Read every value below as a machine-learned estimate of what the stated method would give, not as a calculation or measurement. Some random noise has been added.

For the separation energy per unit area (after relaxation, impurity kept on the side that minimizes the energy) for the Au(001)/NaCl(001) (rock salt structure) interface with 2.6 atoms/nm² of O (remark: not checked against measurements), the ML-estimated r2SCAN value is about 0.3 J/m².
Density functional theory with ML-estimated r2SCAN+rVV10 puts the relaxed work of adhesion for the Nb(110)/LiF(110) (rock salt structure) interface after the addition of 3.0 atoms/nm² of S (remark: this method failed a lab check: a work of adhesion's change between two substrates) at 0.6 J/m2.
What does ML-estimated r2SCAN give for the relaxed film-substrate work of separation of a film of Pb(001) on TiO2-ended cubic perovskite-type SrTiO3(001) with a sheet density of 1.3e15 B atoms per cm² at the interface (remark: not checked against measurements)? about 1.2 J/m².
Question: For Sc(0001) bonded to CrB-type VB(111) with F at 12.6 atoms per nm² in between (remark: this method has passed no lab check, and failed one on pairs that react), what is the interfacial work of separation in ML-estimated r2SCAN+rVV10? Answer: about 2.6 J/m².
According to ML-estimated r2SCAN+rVV10, the film-substrate work of separation (including relaxation, with the impurity remaining on the surface where it is more stable) for the Sr(001)/Ti-ended Ti5Si3(0001) (Mn5Si3 structure) stack with H at an areal density of 4.9 nm^-2 between the layers (remark: this method has passed no lab check, and failed one on pairs that react) equals 1.5 J/m².
In the ML-estimated r2SCAN+rVV10 description of Re(0001) on Mo2N(001) (anti-anatase structure) with 1.4e15 B atoms per square centimetre between them (remark: this method has passed no lab check, and failed one on pairs that react), the relaxed separation work (lower of the values for leaving the impurity on the film or on the substrate) is 4.2 J/m2.
Estimated interfacial work of separation (both surfaces relaxed, impurity retained by the one that binds it more strongly) for the Al(111)/C49-type HfSi2(101) interface with 11.4 atoms of C per square nanometre (remark: not checked against measurements) (ML-estimated r2SCAN): 1.5 J/m².
The ML-estimated r2SCAN+rVV10 functional places the relaxed separation work (lower of the values for leaving the impurity on the film or on the substrate) for Os(0001) on B-type pentoxide-type Nb2O5(111) with 2.0 S atoms per square nanometre trapped beneath the film (remark: this method failed a lab check: a work of adhesion's change between two substrates) at 0.5 J/m².
[ML-estimated r2SCAN] The work of separation (relaxed separated slabs minus the joined interface, per unit area, with the impurity on its preferred side) for a film of Mo(110) on orthorhombic perovskite-type LaScO3(010) with N impurities at 1.2e15 cm⁻² at the interface (remark: not checked against measurements) is about 0.39 J/m².
For the relaxed work of separation of Cr(110) deposited over B at an areal density of 9.6 nm^-2 on rock salt-type NaF(001) (remark: not checked against measurements), ML-estimated r2SCAN yields about 0.6 J/m².
Applied to FeB-type HfSi(210) coated with Al3Sc(111), with 1.9 atoms of F per square nanometre at the boundary (remark: not checked against measurements), ML-estimated r2SCAN gives the relaxed work of separation (impurity left on the energetically preferred surface) as 1.6 J/m².
The table lists the ML-estimated r2SCAN+rVV10 relaxed film-substrate work of separation for Au(001) bonded to Pd2Si(11-21) (Fe2P structure) with 1/2 ML of B in between (remark: this method has passed no lab check, and failed one on pairs that react) as 2.33 J/m².
If ML-estimated r2SCAN+rVV10 is used for an interface holding 12.2 atoms/nm² of O between Cr(110) and Sn-ended Zr2SnC(0001) (211 MAX structure) (remark: this method has passed no lab check, and failed one on pairs that react), the resulting relaxed separation energy per unit area is 0.8 J/m2.
As for the Sn(100)/SnO2(101) (rutile structure) stack with 6.4 atoms/nm² of Cr between the layers (remark: this method failed a lab check: a work of adhesion's change between two substrates), the work of separation after relaxation with ML-estimated r2SCAN+rVV10 comes out at 0.71 J/m².
